ML-r²SCAN+rVV10 gives In2AlAsS3 (3 1 -1) in Cm a VBM depth below vacuum of 5.99 eV.

ML-r²SCAN on a learned potential's paths predicts that nitrogen vacancy hopping in CrN in P63/mmc (path: the easiest) has a migration barrier of 2.75 eV.

ML-r²SCAN+rVV10 with HSE06 band edges gives zinc blende-structured BN(110) covered by Ir(001) a Schottky barrier Φ_n of 3.45 eV.

ML-HSE06 + spin-orbit coupling gives an InP/Al0.875Ga0.125As0.3125P0.6875 heterostructure (substrate: InAs0.5P0.5(001)) (remark: this method failed a lab check) a VBO (InP relative to Al0.875Ga0.125As0.3125P0.6875) of -0.06 eV.

ML-r²SCAN+rVV10 gives HNpCl6 in P63/m an electron effective mass m* of 20.3 m0.

ML-r2SCAN meta-GGA gives the (001) surface of NbTi3 in C2/m a WF of 3.67 eV.

an ML model of a dielectric-dependent hybrid + spin-orbit coupling predicts that a NaSbO3/BiY0.75Al0.25O3 heterostructure (substrate: SrHf0.5Sn0.5O3(001)) (remark: this method failed a lab check) has a CBO (BiAl0.25Y0.75O3 relative to NaSbO3) of 2.27 eV.

ML-r²SCAN with hybrid band edges gives a film of Al0.9Ba0.1O1.45 on Ge (remark: a learned potential made the glass; this method failed a lab check) a CBO (Al0.9Ba0.1O1.45 relative to Ge) of 2.84 eV.

ML-r2SCAN meta-GGA gives amorphous Si44Zn36Ga20 oxide (remark: a learned potential made the glass) an ε(0) of 7.7.

ML-r2SCAN meta-GGA predicts that EuHf(BO3)2 in C2 (remark: without LO-TO splitting) has a highest-frequency Γ mode without LO–TO splitting of 1339 cm⁻¹.

ML-r2SCAN meta-GGA gives Nb2Mn3Hf6 in C2/m a plasma energy ħω_p of 2.25 eV.

ML-r²SCAN+rVV10 predicts that Sb(0001) on SrMoO3(110) (cubic perovskite structure) (remark: this method failed a lab check) has a separation work of 0.65 J/m2.

ML-r²SCAN+rVV10 predicts that a tetragonal Zr5Te4(100)/hexagonal PbI2(0001) [4H polytype] stack (remark: this method failed a lab check) has an ideal work of separation (W_sep) of 0.19 J/m2.

ML-r²SCAN+rVV10 predicts that non-crystalline HfWAlOxNy (Hf:W:Al = 78:14:8, O:N = 46:54) (remark: a learned potential made the glass) has a Young's modulus E of 159 GPa.

ML-r2SCAN meta-GGA gives non-crystalline Co0.46Ta0.12B0.42 (remark: a learned potential made the glass; the modulus is about 15% above a fully relaxed glass's) a Young's modulus E of 238 GPa.

ML-r2SCAN meta-GGA predicts that BSr4 in C2/m has an estimated electronic band gap of 0.00 eV.

ML-r²SCAN with HSE06 band edges predicts that the Hf3Ge2/Si(001) interface (remark: this method failed a lab check) has a Schottky barrier Φ_n of 0.26 eV.

ML-r2SCAN meta-GGA gives BaLa3Au in Pm-3m a ΔE_f of -0.27 eV per atom.

ML-r2SCAN meta-GGA gives Pt7MoN16 in P1 an estimated electronic band gap of 0.00 eV.

ML-r²SCAN+rVV10 with HSE06 band edges predicts that the hexagonal Zr(0001)/trigonal Ag2BaS2(0001) interface (remark: this method failed a lab check) has a Schottky barrier Φ_n of 0.04 eV.

ML-r²SCAN+rVV10 gives amorphous Mo64B36 oxynitride with 70% N (remark: a learned potential made the glass) a formation energy E_f of -1.13 eV per atom.

ML-r²SCAN+U gives Sr3V2O8 (2 0 -1) in C2/m a VBM depth below vacuum of 5.11 eV.

ML-HSE06 + spin-orbit coupling predicts that a Cd0.375Zn0.625Te/Zn0.75Hg0.25Te heterostructure (substrate: ZnTe(001)) (remark: this method failed a lab check) has a VBO (Zn0.625Cd0.375Te relative to Hg0.25Zn0.75Te) of -0.12 eV.

ML-r²SCAN+rVV10 predicts that amorphous As21Ge16Te63 (remark: a learned potential made the glass) has a Young's modulus E of 19.9 GPa.

ML-r2SCAN meta-GGA predicts that a neutral vacancy on the germanium sublattice in ordered NiSn0.5Ge0.5 in Pbcm (Ge-rich conditions) has an E_f of 1.95 eV.

ML-r2SCAN meta-GGA predicts that the (110) surface of CdAsP in P41212 has a specific surface energy of 0.56 J/m2.

ML-r2SCAN meta-GGA predicts that V at infinite dilution in W in Pm-3n has a solution energy E_sol (elemental solute reference) of -0.16 eV.

ML-r²SCAN+rVV10 predicts that ordered RbLiZnTe0.5Se1.5 in Pnma has an estimated electronic band gap of 2.39 eV.

ML-r²SCANh gives Zn4NSe2I in I-42m an estimated electronic band gap of 2.22 eV.

ML-r2SCAN meta-GGA gives Tl2PaTaO6 in Fm-3m an effective mass of a hole (m*_h) of 0.71 m0.

ML-r²SCAN+rVV10 with HSE06 band edges predicts that the cubic MgPd(100)/cubic NaCl(100) interface (remark: this method failed a lab check) has a Schottky barrier Φ_n of 2.08 eV.

ML-r2SCAN meta-GGA gives the Cu3Hf–HfO2 interface (remark: a learned potential made the glass; this method failed a lab check) a metal gate effective work function of 3.75 eV.